{"formula": "Ti3Sn7O20", "sg": "Cmmm", "case": "Nb on Ti's site", "xc": "ML-HSE06 hybrid DFT", "remark": "further charges may be stable", "(0/-1) level relative to the valence band maximum [eV]": 3.79}
{"formula": "Li2MgZrS4", "sg": "I-4", "xc": "ML-r2SCAN meta-GGA", "hole effective mass m_p* [m_0]": 1.79}
{"formula": "TlPaO4", "sg": "I4_1/a", "xc": "ML-r2SCAN meta-GGA", "optical dielectric constant": 6.09}
{"formula": "La4Ta6V6Co4C15", "sg": "Cmm2", "xc": "ML-r2SCAN meta-GGA", "electrical resistivity at 300 K [micro-ohm cm]": 97}
{"formula": "AcMg2Si2", "sg": "P4/mmm", "xc": "ML-r2SCAN meta-GGA", "plasma frequency [eV]": 3.52}
{"formula": "SbW/a-Al2O3", "xc": "ML-r2SCAN meta-GGA", "remark": "a learned potential made the glass", "work of separation W_sep without relaxation [J/m²]": 0.19}
{"formula": "KLuS2(10-14) contacted by YNi2(110)", "xc": "ML-r2SCAN+rVV10 with HSE06 band edges", "remark": "this method failed a lab check", "φ_Bn [eV]": 0.65}
{"formula": "ZrSiSe contact to single-layer SnSe2", "xc": "ML-r2SCAN+rVV10", "ideal work of separation (unrelaxed) [J/m²]": 0.25}
{"formula": "Nb3Cu/a-HfO2", "xc": "ML-r2SCAN meta-GGA", "remark": "a learned potential made the glass; this method failed a lab check", "gate electrode EWF [eV]": 3.79}
{"formula": "LaYO2(O2)", "sg": "Cm", "xc": "ML-r2SCAN meta-GGA", "hole effective mass m_p* [m_0]": 2.52}
{"formula": "LuZn4Al8", "sg": "I4/mmm", "xc": "ML-r2SCAN meta-GGA", "predicted energy band gap [eV]": 0.00}
{"formula": "YNi4Pt6W", "sg": "P1", "xc": "ML-r2SCAN meta-GGA", "electrical resistivity at 300 K [micro-ohm cm]": 51}
{"formula": "Ag2FeInS4(110) surface", "sg": "Pmn2_1", "case": "from the bulk band edges", "xc": "ML-r2SCAN meta-GGA", "valence band maximum below the vacuum level [eV]": 5.85}
{"formula": "melt-quenched amorphous Si19.3Y8.4Sr5.1Ti3.6O63.6", "xc": "ML-r2SCAN meta-GGA", "remark": "a learned potential made the glass", "ΔE_form [eV atom⁻¹]": -3.23}
{"formula": "Ru(0001) contact to single-layer GaSe", "xc": "ML-r2SCAN+rVV10 with HSE06 band edges", "remark": "this method failed a lab check", "φ_Bn [eV]": 0.90}
{"formula": "melt-quenched amorphous Si:H (8 at.% Si and 92 at.% H, 3.102 g/cc)", "xc": "ML-r2SCAN+rVV10", "remark": "a learned potential made the glass", "elastic modulus [GPa]": 386}
{"formula": "Ca2Ta2O7(110) contacted by Au(111)", "xc": "ML-r2SCAN+rVV10 with HSE06 band edges", "remark": "this method failed a lab check", "φ_Bn [eV]": 2.21}
{"formula": "CuZn(110)/W-terminated WC(0001) (tungsten carbide structure)", "xc": "ML-r2SCAN+rVV10", "remark": "this method failed a lab check", "W_sep [J/m²]": 3.98}
{"formula": "KNdS2", "sg": "R-3m", "case": "phosphorus substitutional on sulfur (P_S), under the most favorable growth conditions for the defect", "xc": "ML-r2SCAN+rVV10 with HSE06 band edges", "remark": "further charges may be stable", "defect formation energy at mid-gap [eV]": 1.41}
{"formula": "SiAs4Se7", "sg": "P-3m1", "case": "neutral vacant selenium site (Va_Se), Se-rich limit", "xc": "ML-r2SCAN+D4", "E_f [eV]": 0.94}
{"formula": "Lu2CrO5", "sg": "Pnma", "xc": "ML-r2SCAN meta-GGA", "enthalpy of formation [eV atom⁻¹]": -3.23}
{"formula": "Ba6NpSb3I3Br4(10-11) surface", "sg": "R-3m", "case": "from the bulk band edges", "xc": "ML-r2SCAN+rVV10", "valence band maximum below the vacuum level [eV]": 3.72}
{"formula": "NaLiSe", "sg": "Pnma", "xc": "ML-r2SCAN+rVV10", "conduction-band effective mass [m_0]": 0.257}
{"formula": "Ga4GeSb2Te", "sg": "I-42m", "case": "oxygen substitutional on antimony (O_Sb)", "xc": "ML-r2SCAN+rVV10 with HSE06 band edges", "remark": "further charges may be stable", "(0/-1) level relative to the valence band maximum [eV]": 0.35}